Task: estimate the ML-r²SCAN+rVV10 result for CsBS<sub>2</sub> (No. 167).
Answer: estimated E<sub>gap</sub> 3.18 eV

Q: What does ML-r2SCAN give for V<sub>3</sub>Ag<sub>2</sub>SnS<sub>3</sub>N<sub>3</sub> (No. 8)?
A: The estimated E<sub>gap</sub> is 0.00 eV.

Q: What does ML-r²SCAN+rVV10 give for ZrBe<sub>4</sub>SnS<sub>4</sub>O<sub>11</sub> (No. 2)?
A: The estimated E<sub>gap</sub> is 2.17 eV.

Task: estimate the ML-r²SCAN+rVV10 result for C10H7CuB7O (P-1).
Answer: estimated E<sub>gap</sub> 1.41 eV

Q: What does ML-r2SCAN give for Al<sub>4</sub>Cd<sub>3</sub>In<sub>2</sub>SiSn<sub>2</sub>N<sub>12</sub> (No. 121)?
A: The estimated E<sub>gap</sub> is 1.28 eV.

Task: estimate the ML-r2SCAN result for Ca<sub>3</sub>La<sub>6</sub>In<sub>4</sub>CuAu<sub>4</sub> (No. 11).
Answer: estimated E<sub>gap</sub> 0.00 eV

Task: estimate the ML-r2SCAN result for NaW3Te8 (Amm2).
Answer: estimated E<sub>gap</sub> 0.00 eV

Task: estimate the ML-r2SCAN result for Zr<sub>10</sub>Ga<sub>7</sub>GeRu<sub>2</sub> (No. 58).
Answer: estimated E<sub>gap</sub> 0.00 eV

Q: What does ML-r2SCAN give for La2HfPt4Si3 (P-4m2)?
A: The estimated E<sub>gap</sub> is 0.00 eV.

Task: estimate the ML-r2SCAN result for Fe<sub>2</sub>Ni<sub>4</sub>Ir<sub>3</sub>W<sub>3</sub> (No. 12).
Answer: estimated E<sub>gap</sub> 0.00 eV

Q: What does ML-r2SCAN give for VBe (No. 225)?
A: The estimated E<sub>gap</sub> is 0.00 eV.

Task: estimate the ML-r2SCAN result for K<sub>3</sub>Pb<sub>2</sub>PaO<sub>6</sub> (No. 164).
Answer: estimated E<sub>gap</sub> 3.12 eV

Q: What does ML-r2SCAN give for HfBe<sub>3</sub>Si<sub>2</sub> (No. 44)?
A: The estimated E<sub>gap</sub> is 0.00 eV.

Task: estimate the ML-r2SCAN result for Ba<sub>2</sub>YN<sub>2</sub>H (No. 62).
Answer: estimated E<sub>gap</sub> 1.72 eV

Task: estimate the ML-r2SCAN result for Mg<sub>3</sub>Zr<sub>5</sub>NbIrRh (No. 216).
Answer: estimated E<sub>gap</sub> 0.00 eV

Task: estimate the ML-r2SCAN result for V<sub>3</sub>CrCuAu (No. 23).
Answer: estimated E<sub>gap</sub> 0.00 eV

Task: estimate the ML-r²SCAN+rVV10 result for Al<sub>4</sub>SnO<sub>7</sub> (No. 31).
Answer: estimated E<sub>gap</sub> 3.87 eV

Task: estimate the ML-r2SCAN result for Cs<sub>2</sub>SrHf<sub>2</sub>TiO<sub>8</sub> (No. 146).
Answer: estimated E<sub>gap</sub> 3.53 eV

Q: What does ML-r2SCAN give for SrLu<sub>2</sub>In<sub>2</sub> (No. 139)?
A: The estimated E<sub>gap</sub> is 0.00 eV.

Task: estimate the ML-r2SCAN result for AlSeBr (No. 216).
Answer: estimated E<sub>gap</sub> 3.32 eV

Q: What does ML-r2SCAN give for Ca<sub>3</sub>Ag<sub>2</sub>Au<sub>4</sub> (No. 187)?
A: The estimated E<sub>gap</sub> is 0.00 eV.

Q: What does ML-r2SCAN give for Ho<sub>2</sub>Pd<sub>2</sub>Pb (No. 65) (remark: 4f levels left out)?
A: The estimated E<sub>gap</sub> is 0.00 eV.

Task: estimate the ML-r²SCAN+rVV10 result for Cd3In2Se6 (P-3m1).
Answer: estimated E<sub>gap</sub> 0.05 eV

Task: estimate the ML-r2SCAN result for SnGeTe<sub>3</sub>O<sub>12</sub> (No. 51).
Answer: estimated E<sub>gap</sub> 1.29 eV